Surrogate-model predictions for materials that may not exist (not first-principles results):

We ran ML-r²SCAN+rVV10 with HSE06 band edges on the tetragonal Ba2ZnN2(110)/cubic Si(100) interface and found that its VBM of the film relative to the substrate is -0.57 eV.
When hexagonal platinum cadmium antimonide Pt6CdSb(10-10) surface [P-6m2, #187] is calculated with ML-r²SCAN, the adsorption energy E_ads of O at the r2SCAN level is 1.47 eV.
We ran an ML model of the study of a defect (r²SCAN+rVV10, against HSE06's band edges) on bromine at an interstitial site in rhombohedral BiSb3Te6 [R-3m, #166] (remark: further charges may be stable) and found that its E_f(defect) at E_F = (E_V + E_C)/2 for the most favorable chemical potentials is 2.06 eV.
We ran ML-r²SCAN on tetragonal Mn-Co-Sn-Ga compound Mn4Co2SnGa [P-4m2, #115] and found that its shear modulus μ is 62 GPa.
When tetragonal barium iridium carbide Ba2IrC2 [I422, #97] is calculated with ML-r²SCAN, the shear modulus μ is 22.0 GPa.
When NaMn2H2Si3TlO11 [P-1] is calculated with ML-r²SCAN+U, the valence-band hole effective mass is 11.6 m_e.
We ran an ML model of a dielectric-dependent hybrid+SOC on the β-AlGaO3/β-Al0.25In0.5Ga1.25O3 interface grown on β-Al1.25In0.25Ga0.5O3(010) (remark: this method failed a lab check) and found that its CBM of the second layer relative to the first layer is -1.47 eV.
We ran ML-r²SCAN+U on a (10-14) slab of rhombohedral LaAlO3 (lanthanum aluminium oxide) [R-3c, #167] and found that its valence band maximum below the vacuum level is 6.60 eV.
When Ca2Y3Te4Cl2 [P-3m1] is calculated with ML-HSE, the estimated bandgap is 0.00 eV.
We ran ML-r²SCAN on orthorhombic La-In-Ga compound LaInGa [Imma, #74] and found that its plasma energy ħω_p is 3.70 eV.
When orthorhombic scandium platinum gallium silicide ScPtGaSi [Cmc2_1, #36] is calculated with ML-r²SCAN, the bulk modulus B_0 is 138 GPa.
When In0.625Ga0.375As/Al0.9375Ga0.0625Sb on GaSb(001) is calculated with ML-HSE06+SOC (remark: this method failed a lab check), the VBM of the first layer relative to the second layer is -0.08 eV.
When triclinic lithium beryllium iron oxide Li3Be14Fe19O43 [P-1, #2] is calculated with ML-HSE, the estimated bandgap is 1.10 eV.
When V_{La} migration in cubic La2Ti2O7 (lanthanum dititanate) [Fd-3m, #227] (ion charge: 3, path: the easiest) is calculated with ML-HSE06 on a learned potential's paths, the migration energy barrier is 2.30 eV.
When Pd2PtSb4 [C2] is calculated with ML-r²SCAN, the bulk resistivity at room temperature is 29.2 micro-ohm cm.
When a-P0.6Al0.4O2.1 is calculated with ML-r²SCAN+rVV10 (remark: a learned potential made the glass), the formation energy is -2.70 eV per atom.
When cubic strontium thulium ruthenium oxide Sr2TmRuO6 [Fm-3m, #225] is calculated with ML-r²SCAN and HSE06, the static ε_r is 26.7.
When orthorhombic zinc molybdenum nitride Zn10Mo8N29 [Fmm2, #42] is calculated with ML-HSE, the formation energy per atom is -0.02 eV per atom.
We ran ML-r²SCAN on amorphous Y55Si45 oxynitride with 29% N (remark: a learned potential made the glass) and found that its formation energy is -2.83 eV per atom.
We ran ML-r²SCAN on the (012) surface of MnZn3NiP3 [Pmmm] and found that its surface energy per unit area is 0.69 J/m2.
We ran an ML model of a dielectric-dependent hybrid+SOC on Ba0.5Pb0.5HfO3/KTaO3 on SrHfO3(001) (remark: this method failed a lab check) and found that its CBM of the second layer relative to the first layer is -1.16 eV.
We ran ML-HSE on monoclinic RhSbP(20-1) surface [P2_1/c, #14] (from the bulk band edges) and found that its valence band maximum below the vacuum level is 5.03 eV.
When CsTh2TeSe2 [P-3m1] is calculated with ML-r²SCAN, the shear modulus μ is 20.5 GPa.
When a-Al0.42Si0.4Ge0.18O1.79 is calculated with ML-r²SCAN (remark: a learned potential made the glass), the static dielectric constant is 5.80.